| Compound | Method | Remark | Result |
|---|---|---|---|
| junction between Ca0.5Sr0.5TiO3 and BiAlO3, (001) orientation, at the in-plane lattice constant of SrTiO3 | an ML model of a dielectric-dependent hybrid + SOC | this method failed a lab check | conduction band offset (BiAlO3 relative to Sr0.5Ca0.5TiO3) -0.41 eV |
| junction between β-Al1.25In0.25Ga0.5O3 and β-Ga1.75Al0.25O3, (001) orientation, at the in-plane lattice constant of β-Al0.5Ga1.5O3 | an ML model of a dielectric-dependent hybrid + SOC | this method failed a lab check | conduction band offset (β-Al0.25Ga1.75O3 relative to β-Al1.25In0.25Ga0.5O3) -0.45 eV |
| Na0.5Ag0.5NbO3/SrZrO3 on SrTiO3(001) | an ML model of a dielectric-dependent hybrid + SOC | this method failed a lab check | conduction band offset (SrZrO3 relative to Na0.5Ag0.5NbO3) 2.26 eV |
| junction between KNbO3 and Ag0.5K0.5TaO3, (001) orientation, at the in-plane lattice constant of PbTiO3 | an ML model of a dielectric-dependent hybrid + SOC | this method failed a lab check | conduction band offset (K0.5Ag0.5TaO3 relative to KNbO3) 0.78 eV |
| junction between β-AlGa0.75In0.25O3 and β-Ga2O3, (−201) orientation, at the in-plane lattice constant of β-AlGaO3 | an ML model of a dielectric-dependent hybrid + SOC | this method failed a lab check | conduction band offset (β-Ga2O3 relative to β-AlIn0.25Ga0.75O3) -0.61 eV |
| junction between Pb0.5Sr0.5TiO3 and NaSbO3, (001) orientation, at the in-plane lattice constant of LaInO3 | an ML model of a dielectric-dependent hybrid + SOC | this method failed a lab check | conduction band offset (NaSbO3 relative to Sr0.5Pb0.5TiO3) -1.51 eV |
| LaGa0.5Sc0.5O3/BiInO3 on KNbO3(001) | an ML model of a dielectric-dependent hybrid + SOC | this method failed a lab check | conduction band offset (BiInO3 relative to LaGa0.5Sc0.5O3) -2.13 eV |
| junction between LaScO3 and PbTiO3, (001) orientation, at the in-plane lattice constant of NdScO3 | an ML model of a dielectric-dependent hybrid + SOC | this method failed a lab check | conduction band offset (PbTiO3 relative to LaScO3) -2.76 eV |